Estimates for ideal, clean interfaces

At the estimated r2SCAN+rVV10 level, the LaMg(110)/SiGe(110) interface (remark: this method failed a lab check: work of separation) shows a work of separation of 2.72 J/m².

At the estimated r2SCAN+rVV10 level, the CuAu₃(100)/CuAl(101̄) interface shows a work of separation of 3.12 J/m².

According to estimated r2SCAN+rVV10, P42/mnm IrO2(101) on Fm-3m Co2FeAl(111) has a work of separation of 3.65 J/m².

According to estimated r2SCAN+rVV10, I4/mcm Hf2Ge(101) on P4/mmm MnIr(112) has a work of separation of 4.01 J/m².

At the estimated r2SCAN+rVV10 level, the SrTl(110)/PrCd(110) interface shows a work of separation of 1.69 J/m².

According to estimated r2SCAN+rVV10, the TiB(001)/Au(110) interface has a work of separation of 3.74 J/m².

According to estimated r2SCAN+rVV10, the Pb(111)/AuZn(100) interface has a work of separation of 1.67 J/m².

At the estimated r2SCAN+rVV10 level, the InAs(111)A/SrMg₂As₂(0001) interface shows a work of separation of 0.86 J/m².

According to estimated r2SCAN+rVV10, the V₃Ge(100)/AuSn₄(010) interface has a work of separation of 2.35 J/m².

According to estimated r2SCAN+rVV10, CuAu(101) on LiCl(001) (rock salt structure) (remark: this method failed a lab check: a work of adhesion's change between two substrates) has a work of separation of 0.4 J/m².

According to estimated r2SCAN+rVV10, P63/mmc CuS(0001) on Im-3m K(111) has a work of separation of 1.43 J/m².

According to estimated r2SCAN+rVV10, the As(0001)/Pd₂Si(0001) interface has a work of separation of 1.51 J/m².

According to estimated r2SCAN+rVV10, the Pt(111)/Cu₃Au(100) interface has a work of separation of 4.03 J/m².

At the estimated r2SCAN+rVV10 level, Ga(010) bonded to corundum-type In₂O₃(0001) (remark: this method failed a lab check: a work of adhesion's change between two substrates) shows a work of separation of 1.73 J/m².

At the estimated r2SCAN+rVV10 level, the Y₂C(0001)/Co₂B(211) interface shows a work of separation of 3.53 J/m².

According to estimated r2SCAN+rVV10, the Sm₂O₂S(0001)/RuSi(100) interface has a work of separation of 1.67 J/m².